# Output of a DFT surrogate for known or invented materials

[ML-r2SCAN+rVV10] Rb2Ba3Cl8 (C2/m): hole effective mass = 9.7 m_0
[ML-r2SCAN+rVV10] Gd(C2O4)F·3H2O (P21/c): hole effective mass = 14.5 m_0
[ML-r2SCAN, averaged at 300 K, over all directions] Cu₂CdGeTeS₃ (#8): mean hole effective mass m_h* = 0.71 m_0
[ML-r2SCAN] Ba₂MgWO₆ (barium magnesium tungstate) (#8): hole effective mass = 2.60 m_0
[ML-r2SCAN+rVV10] SnLi₂CdS₄ (#121): hole effective mass = 1.22 m_0
[ML-HSE06 + spin-orbit coupling] Li2ZnSnTe3Se (Cm): hole effective mass = 0.47 m_0
[ML-r2SCAN] Ba2BN2Cl (Pnma): hole effective mass = 3.11 m_0
[ML-r2SCAN+rVV10] NaNiPS₄ (#140): hole effective mass = 2.90 m_0
[ML-r2SCAN] NiPtMoO₆ (#149): hole effective mass = 2.45 m_0
[ML-r2SCAN+rVV10] Sr2Pb3SnSe6 (C2/m): hole effective mass = 0.35 m_0
[ML-r2SCAN+rVV10] Cd₂As₂₀H₂₆C₂₃N₂ (#15): hole effective mass = 2.64 m_0
[ML-r2SCAN+U] CoGa2CrO6 (P1): hole effective mass = 5.4 m_0